Surrogate-model predictions

ML-predicted r2SCAN+rVV10 run on C2/m Pt3Si(10-1) on Pnma Cr3C2(001) finished: work of separation (WoS) = 4 J m⁻²
ML-predicted r2SCAN+rVV10 run on Na(110)/SrF2(110) (fluorite structure) stack (remark: this method failed a lab check: a work of adhesion's change between two substrates) finished: interfacial cleavage energy = 0.5 J m⁻²
ML-predicted r2SCAN+rVV10 run on NbAs2(20-1) grown on Al(110) finished: work of separation (WoS) = 1.8 J m⁻²
ML-predicted r2SCAN+rVV10 run on Cmcm ZrSi2(010) on Pnma LaBO3(101) (remark: this method failed a lab check: work of separation) finished: work of separation (WoS) = 1.4 J m⁻²
ML-predicted r2SCAN+rVV10 run on Fm-3m Pb(111) on P-3m1 HfS2(0001) (remark: this method failed a lab check: work of separation) finished: work of separation (WoS) = 0.5 J m⁻²
ML-predicted r2SCAN+rVV10 run on Cu3Sn(100) grown on Ni(100) finished: work of separation (WoS) = 3.8 J m⁻²
ML-predicted r2SCAN+rVV10 run on Sc2O2S(0001) grown on SrGd2O4(100) finished: work of separation (WoS) = 0.8 J m⁻²
ML-predicted r2SCAN+rVV10 run on Pd(111) grown on InTe(110) finished: work of separation (WoS) = 2.3 J m⁻²
ML-predicted r2SCAN+rVV10 run on KPrO2(10-14) grown on ScNiBi(110) finished: work of separation (WoS) = 0.8 J m⁻²
ML-predicted r2SCAN+rVV10 run on P63/mmc Zr(0001) on P21/c Ca3WO6(001) (remark: this method failed a lab check: work of separation) finished: work of separation (WoS) = 2.3 J m⁻²
ML-predicted r2SCAN+rVV10 run on R-3m CuAlO2(01-12) on Cmcm BaZnOS(010) finished: work of separation (WoS) = 0.9 J m⁻²
ML-predicted r2SCAN+rVV10 run on MoB2(10-11) grown on TiSi2(010) [Cmcm] finished: work of separation (WoS) = 4 J m⁻²
ML-predicted r2SCAN+rVV10 run on SmRh(111) grown on cubic SrZrO3(110) (remark: this method failed a lab check: work of separation) finished: work of separation (WoS) = 1.8 J m⁻²
ML-predicted r2SCAN+rVV10 run on Fd-3m MgCu2(111) on R-3c InF3(01-12) (remark: this method failed a lab check: work of separation) finished: work of separation (WoS) = 2.3 J m⁻²
ML-predicted r2SCAN+rVV10 run on Th(110) grown on RuP2(101) (remark: this method failed a lab check: work of separation) finished: work of separation (WoS) = 3.4 J m⁻²
ML-predicted r2SCAN+rVV10 run on Ca(111)/Y2Si2O7(110) (thortveitite structure) stack (remark: this method failed a lab check: a work of adhesion's change between two substrates) finished: interfacial cleavage energy = 1.2 J m⁻²
ML-predicted r2SCAN+rVV10 run on Ca(110) grown on CoGa(110) finished: work of separation (WoS) = 2 J m⁻²
ML-predicted r2SCAN+rVV10 run on Au(110) grown on Mo2GaC(0001) finished: work of separation (WoS) = 3.6 J m⁻²
ML-predicted r2SCAN+rVV10 run on rhombohedral LaAlO3(10-14) grown on K3OI(100) finished: work of separation (WoS) = 1.1 J m⁻²
ML-predicted r2SCAN+rVV10 run on YCuO2(10-10) grown on BAs(111)B finished: work of separation (WoS) = 0.9 J m⁻²
ML-predicted r2SCAN+rVV10 run on Ru5Si3(100) grown on TiTc(110) finished: work of separation (WoS) = 5 J m⁻²
ML-predicted r2SCAN+rVV10 run on Pm-3m TmMg(100) on I4/mcm Hf2Si(101) finished: work of separation (WoS) = 2.8 J m⁻²
ML-predicted r2SCAN+rVV10 run on I4/mcm Ta2Si(112) on P4/mmm NbRu(101) finished: work of separation (WoS) = 4.5 J m⁻²
ML-predicted r2SCAN+rVV10 run on Ba(110)/TiO2(100) (rutile structure) stack (remark: this method failed a lab check: a work of adhesion's change between two substrates) finished: interfacial cleavage energy = 1.7 J m⁻²
ML-predicted r2SCAN+rVV10 run on W2C(101) grown on LiI(110) (remark: this method failed a lab check: work of separation) finished: work of separation (WoS) = 1 J m⁻²
ML-predicted r2SCAN+rVV10 run on W2B(001) grown on Sr2ZnN2(001) (remark: this method failed a lab check: work of separation) finished: work of separation (WoS) = 2.3 J m⁻²
ML-predicted r2SCAN+rVV10 run on Cs2HgO2(001) grown on Mg2NF(001) finished: work of separation (WoS) = 0.7 J m⁻²
ML-predicted r2SCAN+rVV10 run on Nb4N5(001) grown on RbCl(110) (remark: this method failed a lab check: work of separation) finished: work of separation (WoS) = 0.6 J m⁻²
ML-predicted r2SCAN+rVV10 run on ZrSi2(010) grown on PdCoO2(01-15) finished: work of separation (WoS) = 4.4 J m⁻²
ML-predicted r2SCAN+rVV10 run on TaIrTe4(001) grown on Co2MnGa(110) finished: work of separation (WoS) = 1.2 J m⁻²
ML-predicted r2SCAN+rVV10 run on MoC(10-10) grown on CeO2(111) (remark: this method failed a lab check: work of separation) finished: work of separation (WoS) = 1.5 J m⁻²
ML-predicted r2SCAN+rVV10 run on ThCu2P2(10-11) grown on LaBO3(100) finished: work of separation (WoS) = 0.9 J m⁻²